melt-quenched amorphous lanthanum aluminum silicon titanium oxide (La0.43Al0.29Si0.21Ti0.07O1.64) | ML-HSE06 (remark: a learned potential made the glass) | predicted band gap including tail states 5.14 eV
LiRb2BF6 in Fm-3m | ML-r2SCAN | electron effective mass m* 0.58 m0
melt-quenched amorphous silicon lanthanum aluminum oxide (Si0.52La0.33Al0.15O1.76) | ML-r2SCAN+rVV10 (remark: a learned potential made the glass) | E_form -3.31 eV/atom
Ti3HfC4 in Pm-3m | ML-r2SCAN | resistivity ρ at 300 K 14.2 μΩ-cm
Ru3Pd6NiO10 in Cccm, (Ru_Pd + Pd_Ru) defect complex, charge: 0 | ML-r2SCAN+U | swap energy ΔE_swap for two nearby atoms 1.17 eV
MgCdS2 in Pmc21 | ML-r2SCAN | static dielectric constant κ 7.5
amorphous Sr40Ge38Ta22 oxide | ML-HSE06 (remark: a learned potential made the glass) | predicted band gap including tail states 4.87 eV
ScBO3 in R-3c, substitutional germanium on the boron site (GeB) | ML-DD-RSH-CAM (remark: further charges may be stable) | charge-state transition level (0/-) referenced to the VBM 5.93 eV
CuMnAsO4 in Cmcm, at 300 K | ML-r2SCAN+U | lattice thermal conductivity without isotope scattering 3.9 W/mK
Al5Ag in P-62m | ML-r2SCAN+rVV10 | predicted bandgap 0.00 eV
In0.125Al0.6875Ga0.1875N/In0.375Ga0.625N on GaN(0001) | ML-HSE06 with spin–orbit coupling (remark: this method failed a lab check) | valence-band offset (In0.125Al0.6875Ga0.1875N minus In0.375Ga0.625N) -0.70 eV
Cu2TiS4 in I41/amd | ML-HSE06 | predicted bandgap 0.00 eV
indium bismuthide (001) contact to palladium diselenide (001) | ML-r2SCAN+rVV10 with HSE06 band edges (remark: this method failed a lab check) | n-type barrier height 0.26 eV
BaMoO4 in C2/m | ML-HSE06 | static dielectric constant κ 7.8
HfGa2/Cd2SeTe(110) metal-semiconductor junction | ML-r2SCAN | interfacial energy per unit area (γ_int) 0.77 J m-2
crystalline V3MoN4 on amorphous HfO2 | ML-r2SCAN (remark: a learned potential made the glass) | work of separation with slabs frozen at the interface geometry 1.84 J m-2